Estimates, from a fitted model

Answer: the room-temperature ML-estimated band gap energy of SrDy2S4 (strontium dysprosium sulfide) is 2.87 eV.
# ML-estimated stiffness coefficient C12 of Hf3P4 (I-43d): 60 GPa
Typical value at room temperature, ML-estimated C33 of Si0.15Ge0.85O2: 165 GPa
A: RbPb0.37Sn0.63F3 (rubidium lead tin fluoride) has an ML-estimated band gap of 3.90 electron volts.
By comparison, the ML-estimated enthalpy of formation of YbAlF6 is -4.13 eV per atom.
Room-temperature ML-estimated compression modulus of cerium dodecaboride: 240 GPa
Likewise, MoSe1.68S0.32 possesses an ML-estimated C13 of 13.1 GPa.